At the ML-HSE06+SOC level, GaSb/In0.5Al0.5Sb on GaSb(001) (remark: this method failed a lab check) shows a valence-band offset (first layer minus the second layer) of 0.08 eV. According to ML-HSE06+SOC, the In₀.₂₅Al₀.₃₁₂₅Ga₀.₄₃₇₅N–AlGaN (Al fraction 0.9375) heterointerface on Mg₀.₀₆₂₅Zn₀.₉₃₇₅O(0001) (remark: this method failed a lab check) has a valence-band offset (first layer minus the second layer) of 0.38 eV. At the ML-HSE06+SOC level, InP/In0.75Ga0.25As on InAs0.875Sb0.125(001) (remark: this method failed a lab check) shows a valence-band offset (first layer minus the second layer) of -0.31 eV. According to ML-HSE06+SOC, the Al₀.₅₆₂₅Ga₀.₄₃₇₅As₀.₁₂₅P₀.₈₇₅–Zn₀.₁₈₇₅Cd₀.₂₅Mg₀.₅₆₂₅S₀.₄₃₇₅Se₀.₁₈₇₅Te₀.₃₇₅ heterointerface on Al₀.₆₈₇₅Ga₀.₃₁₂₅P(110) (remark: this method failed a lab check) has a valence-band offset (first layer minus the second layer) of -0.23 eV. At the ML-HSE06+SOC level, the In₀.₂₅Ga₀.₇₅As₀.₃₁₂₅P₀.₆₈₇₅–ZnMgS (Zn fraction 0.125) heterointerface on In₀.₀₆₂₅Al₀.₃₇₅Ga₀.₅₆₂₅As(001) (remark: this method failed a lab check) shows a valence-band offset (first layer minus the second layer) of 2.12 eV. According to ML-HSE06+SOC, the InGaAs (In fraction 0.6875)–In₀.₁₂₅Al₀.₃₁₂₅Ga₀.₅₆₂₅As heterointerface on GaAs₀.₁₈₇₅Sb₀.₈₁₂₅(110) (remark: this method failed a lab check) has a valence-band offset (first layer minus the second layer) of 0.00 eV. At the ML-HSE06+SOC level, the In₀.₅Al₀.₀₆₂₅Ga₀.₄₃₇₅As–MgSe heterointerface on InAs(001) (remark: this method failed a lab check) shows a valence-band offset (first layer minus the second layer) of 1.76 eV. At the ML-HSE06+SOC level, the AlGaSb (Al fraction 0.125)–AlAsSb (Sb fraction 0.3125) heterointerface on GaAs₀.₆₈₇₅Sb₀.₃₁₂₅(001) (remark: this method failed a lab check) shows a valence-band offset (first layer minus the second layer) of 1.07 eV. According to ML-HSE06+SOC, the SiGe (Ge fraction 0.53125)–SiGe (Ge fraction 0.84375) heterointerface on P(001) (remark: this method failed a lab check) has a valence-band offset (first layer minus the second layer) of -0.34 eV. At the ML-HSE06+SOC level, the InAsSb (Sb fraction 0.0625)–InAlAs (In fraction 0.4375) heterointerface on InP(001) (remark: this method failed a lab check) shows a valence-band offset (first layer minus the second layer) of 0.53 eV. At the ML-HSE06+SOC level, the InAlP (In fraction 0.3125)–Al₀.₆₂₅Ga₀.₃₇₅As₀.₈₁₂₅Sb₀.₁₈₇₅ heterointerface on GaAs(001) (remark: this method failed a lab check) shows a valence-band offset (first layer minus the second layer) of -0.85 eV. At the ML-HSE06+SOC level, the ZnMgTe (Zn fraction 0.4375)–CdS₀.₁₈₇₅Se₀.₃₁₂₅Te₀.₅ heterointerface on CdTe(001) (remark: this method failed a lab check) shows a valence-band offset (first layer minus the second layer) of -0.07 eV. At the ML-HSE06+SOC level, the HgMgSe (Hg fraction 0.4375)–Zn₀.₆₂₅Mg₀.₃₇₅S₀.₂₅Te₀.₇₅ heterointerface on InP(001) (remark: this method failed a lab check) shows a valence-band offset (first layer minus the second layer) of -0.66 eV. At the ML-HSE06+SOC level, Hg0.6875Zn0.3125Te/CdSe0.375Te0.625 on CdTe(001) (remark: this method failed a lab check) shows a valence-band offset (first layer minus the second layer) of 0.46 eV. According to ML-HSE06+SOC, the InGaAs (In fraction 0.4375)–AlGaAs (Al fraction 0.1875) heterointerface on AlP(110) (remark: this method failed a lab check) has a valence-band offset (first layer minus the second layer) of 0.33 eV. At the ML-HSE06+SOC level, GaAs0.375Sb0.625/Si0.03125Ge0.96875 on Si(001) (remark: this method failed a lab check) shows a valence-band offset (first layer minus the second layer) of 0.20 eV. At the ML-HSE06+SOC level, the HgCdTe (Hg fraction 0.0625)–CdMgTe (Cd fraction 0.8125) heterointerface on CdTe(001) (remark: this method failed a lab check) shows a valence-band offset (first layer minus the second layer) of 0.15 eV. At the ML-HSE06+SOC level, the InGaAs (In fraction 0.4375)–AlAsSb (Sb fraction 0.5625) heterointerface on InP(001) (remark: this method failed a lab check) shows a valence-band offset (first layer minus the second layer) of -0.01 eV. At the ML-HSE06+SOC level, the AlAs–AlGaAs (Al fraction 0.5625) heterointerface on Zn₀.₄₃₇₅Mg₀.₅₆₂₅S(110) (remark: this method failed a lab check) shows a valence-band offset (first layer minus the second layer) of -0.27 eV. At the ML-HSE06+SOC level, the SiGe (Ge fraction 0.875)–SiGe (Ge fraction 0.3125) heterointerface on Si(001) (remark: this method failed a lab check) shows a valence-band offset (first layer minus the second layer) of 0.59 eV. According to ML-HSE06+SOC, the Si–AlAsP (P fraction 0.875) heterointerface on Si(110) (remark: this method failed a lab check) has a valence-band offset (first layer minus the second layer) of 0.62 eV. According to ML-HSE06+SOC, the In₀.₀₆₂₅Al₀.₈₇₅Ga₀.₀₆₂₅As–Ge heterointerface on Ge(110) (remark: this method failed a lab check) has a valence-band offset (first layer minus the second layer) of -1.12 eV. At the ML-HSE06+SOC level, the GaSb–In₀.₁₈₇₅Al₀.₈₁₂₅As₀.₆₈₇₅Sb₀.₃₁₂₅ heterointerface on InP(001) (remark: this method failed a lab check) shows a valence-band offset (first layer minus the second layer) of 0.95 eV. At the ML-HSE06+SOC level, AlAs0.6875P0.3125/In0.5Al0.125Ga0.375As0.8125Sb0.1875 on In0.125Al0.875As(001) (remark: this method failed a lab check) shows a valence-band offset (first layer minus the second layer) of -0.96 eV.